ML-DFT (r2SCAN) gives a N3La gate on amorphous Al2O3 (remark: a learned potential made the glass) an unrelaxed work of separation of 1.67 J m⁻².
ML-DFT (r2SCAN) gives a Zr3Ir gate on amorphous Al2O3, interfacial oxygen 4.5 nm⁻² (remark: a learned potential made the glass) an unrelaxed work of separation of 3.08 J m⁻².
ML-DFT (r2SCAN) gives a Zr3Mg gate on amorphous ZrO2 (remark: a learned potential made the glass) an unrelaxed work of separation of 3.18 J m⁻².
ML-DFT (r2SCAN) predicts that a crystalline MoW gate on amorphous HfO2, interfacial oxygen 7 nm⁻² (remark: a learned potential made the glass) has an unrelaxed work of separation of 2.77 J m⁻².
ML-DFT (r2SCAN) gives Ba3Pt on amorphous ZrO2 (remark: a learned potential made the glass) an unrelaxed work of separation of 2.49 J m⁻².
ML-DFT (r2SCAN) gives a crystalline Hf3TaC4 gate on amorphous ZrO2 (remark: a learned potential made the glass) an unrelaxed work of separation of 2.15 J m⁻².
ML-DFT (r2SCAN) gives an Y3Pt gate on amorphous SiO2 (remark: a learned potential made the glass) an unrelaxed work of separation of 3.08 J m⁻².
ML-DFT (r2SCAN) predicts that a crystalline W3ScN4 gate on amorphous ZrO2 (remark: a learned potential made the glass) has an unrelaxed work of separation of 2.54 J m⁻².